# Surrogate-model predictions (not calculations)

At the ML-r²SCAN level, Pt3Ga4Ge3 (space group Im-3m, No. 229) shows a shear modulus of 44 GPa. At the ML-r²SCAN level, a (021) slab of ordered LuHf0.75Zr2.25N2 (space group Cmcm, No. 63) shows a surface energy of 1.9 J/m2.